Crystal, Symmetry, Method, Transverse acoustic velocity [km/s]
tetragonal BaAu4In2, I4/mcm, ML-r²SCAN, 1.31
triclinic Na3BiTeS2, P-1, ML-r2SCAN+rVV10, 1.77
Ba2LaAl, P6/mmm, ML-r²SCAN, 1.54
trigonal AgWSbO6, P-31c, ML-r²SCAN, 1.88
tetragonal Ca6N2Te3, I4/mmm, ML-r2SCAN+rVV10, 2.77
monoclinic ScTiV2O6, P2/c, ML-r2SCAN+U, 4.30
tetragonal LuGa3AgSn4Pd3, P4mm, ML-r²SCAN, 1.66
C10H16I4N6Pd, P-1, ML-r2SCAN+rVV10, 1.37